Neural-network predictions for known or invented materials.

[an ML model of a dielectric-dependent hybrid with spin–orbit coupling] lanthanum scandate/K0.5Na0.5NbO3 interface, strained to Ba0.5Ca0.5Hf0.75Ti0.25O3 (001) (remark: this method failed a lab check): electron barrier from LaScO3 into K0.5Na0.5NbO3 = -3.08 eV
[an ML model of a dielectric-dependent hybrid with spin–orbit coupling] PbZr0.25Ti0.75O3/KTa0.75Nb0.25O3 on SrTiO3(001) (remark: this method failed a lab check): electron barrier from PbZr0.25Ti0.75O3 into KTa0.75Nb0.25O3 = -0.07 eV